Estimated by a model fitted to DFT

formula, space group, case, theory, binding energy associated with Cu_Al(-2) + Hf_Al(0) → Cu_Al–Hf_Al(-2) [eV]
α-Al2O3, R-3c, Cu on Al's site next to Hf on Al's site, ML-estimated HSE06, 0.57